Machine-learning estimates for real and hypothetical materials (not simulated directly).

* amorphous Sb17As24S59: ML-r2SCAN+rVV10 (remark: a learned potential made the glass) mass density (ρ) 3.54 g cm⁻³
* InAgCs₂Br₆ [Fm3̄m]: ML-hybrid DFT (HSE06) estimated energy gap 1.29 eV
* IrGa [Pm-3m], neutral Ir vacancy, Ir-rich: ML-DFT (r2SCAN) formation enthalpy -0.21 eV
* Pt₅Ni [R32]: ML-DFT (r2SCAN) E_f -0.02 eV per atom